Surrogate-model predictions

According to ML-estimated r²SCAN, vacancy-assisted diffusion of substitutional I on O sites in rutile titanium dioxide (charge state +3) has a migration barrier of 1.97 eV.
According to surrogate r²SCAN, Ga diffusing interstitially in wurtzite zinc oxide (charge state +1) has a migration barrier of 0.71 eV.
At the ML-predicted HSE level, Mg migration by the interstitial mechanism in SiC in P63mc (4H, charge +2) shows a migration barrier of 2.48 eV.
According to ML-HSE, Sb diffusing interstitially in rhombohedral lithium tantalate (charge state -1) has a migration barrier of 0.77 eV.
According to ML-predicted r²SCAN, P diffusing interstitially in orthorhombic disilicon dinitride oxide (charge state +3) has a migration barrier of 1.47 eV.
According to surrogate r²SCAN, S diffusing interstitially in cuprite cuprous oxide (charge state 0) has a migration barrier of 0.52 eV.
At the estimated HSE level, Sn diffusing interstitially in zincblende gallium arsenide (charge state +1) shows a migration barrier of 1.06 eV.
At the ML-predicted r²SCAN level, Sn migration by the interstitial mechanism in ZrO2 in P42/nmc (tetragonal, charge 0) shows a migration barrier of 1.24 eV.
According to estimated HSE, Ti diffusing interstitially in monoclinic hafnium oxide (charge state +1) has a migration barrier of 2.85 eV.
At the ML-estimated r²SCAN level, vacancy-assisted diffusion of substitutional W on C sites in diamond-cubic carbon (charge state -1) shows a migration barrier of 8.11 eV.
According to ML-predicted HSE, Br diffusing interstitially in corundum alumina (charge state +3) has a migration barrier of 2.76 eV.
According to ML-predicted r²SCAN, Pt diffusing interstitially in zincblende indium phosphide (charge state 0) has a migration barrier of 0.75 eV.